HfSSn [P4/nmm, #129], (211) face by ML-r2SCAN+rVV10 => work function 4.40 eV
Sb3Zr electrode on HfSiO4, with 2 O/nm² at the interface by ML-r2SCAN (remark: a learned potential made the glass) => unrelaxed work of separation 1.11 J/m²
silicon dibromide dichloride [P21/c, #14] by ML-r2SCAN => electronic permittivity 2.75
Sc7B10S2 [P-6m2], (11-22) surface by ML-RPBE => adsorption energy of N by RPBE -1.98 eV
V3Si on AlGaN2(0001) by ML-r2SCAN with HSE06 band edges (remark: this method failed a lab check) => electron barrier 0.87 eV
Pna21 MgSiN2(100) on P4/nmm BaHfN2(001) by ML-r2SCAN+rVV10 with HSE06 band edges => valence offset (film less substrate) -0.89 eV
GeO3Rb2 [Cmcm, #63] by ML-r2SCAN+rVV10 => shear modulus 22.6 GPa
Y2AgSi [Amm2], (311) surface by ML-r2SCAN => surface energy 1.13 J/m2
amorphous In6Se66Te28 by ML-r2SCAN with HSE06's shift (remark: a learned potential made the glass; this method failed a lab check) => estimated Tauc gap 0.88 eV
Be9C5GaN2Nb [P-1, #2] by ML-r2SCAN => bulk modulus 207 GPa
Fm-3m Cs2PtCl6(100) on Pbcn MgNb2O6(110) by ML-r2SCAN+rVV10 (remark: this method failed a lab check) => work of separation 0.29 J/m²
a-Si0.85Ta0.15O1.923N0.101 by ML-HSE06 (remark: a learned potential made the glass) => estimated gap with tail states 4.40 eV